Surrogate-model predictions

Formula	Space group	Case	Method	Remark	Result
orthorhombic Si2N2O	-	sulfur replacing a nitrogen atom paired with an iron atom at an interstitial site	surrogate HSE06	shallow levels aren't counted	(+1/-1) level measured from the valence band maximum 4.74 eV
HfZrO4	Pc	La_Hf-Cu_i pair, an ordered alloy	ML-estimated HSE06	shallow levels aren't counted	E(0/-2) − E_VBM 4.83 eV
diamond-cubic Ge	Fd-3m	P on Ge's site next to interstitial Fe	surrogate HSE06	shallow levels aren't counted	E(+2/+1) − E_VBM 0.14 eV
4H-SiC	-	As_C-Be_Si complex	surrogate HSE06	shallow levels aren't counted	energy of the 0/-1 transition above the valence band top 0.72 eV
alpha-quartz GeO2	P3121	C in place of one O atom next to S at an O site	surrogate HSE06	shallow levels aren't counted	transition level above valence band (+1/0) 2.79 eV
β-Ga2O3	C2/m	complex of boron substituting for gallium and a tantalum atom occupying a gallium site	ML-HSE06	shallow levels aren't counted	location of ε(+2/+1) above the valence band edge 3.39 eV
rutile SnO2	-	Ga on Sn's site next to interstitial Li	ML-HSE06	shallow levels aren't counted	transition level above valence band (+1/0) 0.3 eV
bixbyite In2O3	-	nearest-neighbour configuration of substitutional Be on the In site and Al at a site normally held by In	surrogate HSE06	shallow levels aren't counted	ε(+2/+1) − E_V 0.49 eV
α-quartz SiO2	P3221	complex of Nb occupying one Si site and interstitial Na at nearest-neighbour separation	estimated HSE06	shallow levels aren't counted	ε(+2/+1) − E_V 3.43 eV
crystalline InGaZnO4, with Ga and Zn ordered in rows	-	F_O-Si_O complex	ML-estimated HSE06	shallow levels aren't counted	location of ε(+5/+3) above the valence band edge 1.12 eV
Cu2O	Pn-3m	first-neighbour pair formed by S on the O sublattice and one Zr atom in place of a host Cu atom	surrogate HSE06	shallow levels aren't counted	thermodynamic charge transition level (0/-1) from the valence band 1.94 eV
monoclinic HfO2	P21/c	one Ag atom in place of a host Hf atom directly beside substitutional Sc on the Hf site	estimated HSE06	shallow levels aren't counted	thermodynamic 0/-1 level above the valence band 0.86 eV